Values estimated by a neural network for known or invented materials

Task: estimate the ML-r²SCAN+U and HSE06 result for LiCrF4 (P21/c).
Answer: electronic permittivity 2.31

Task: estimate the ML-HSE06 result for orthorhombic Eu<sub>2</sub>GeB<sub>2</sub>O<sub>8</sub> (Pbcn).
Answer: electronic permittivity 3.57

Task: estimate the ML-HSE06 result for rhombohedral PrAgSe<sub>2</sub> (R-3m).
Answer: electronic permittivity 7.40

Q: What does ML-HSE06 give for SrLaTiTaO4N2 (P1)?
A: The electronic permittivity is 6.17.

Q: What does ML-HSE06 give for monoclinic CsMoO(P<sub>2</sub>O<sub>7</sub>) (P2<sub>1</sub>/c)?
A: The electronic permittivity is 2.68.

Task: estimate the ML-HSE06 result for monoclinic BiNbF<sub>8</sub> (P2<sub>1</sub>/m).
Answer: electronic permittivity 2.65

Q: What does ML-r2SCAN give for triclinic Ni<sub>3</sub>GeO<sub>4</sub> (P1)?
A: The electronic permittivity by r2SCAN is 6.59.

Q: What does ML-r2SCAN give for hexagonal Ba<sub>3</sub>Hf<sub>4</sub>Ti<sub>8</sub>O<sub>27</sub> (P6<sub>3</sub>/mmc)?
A: The electronic permittivity is 5.05.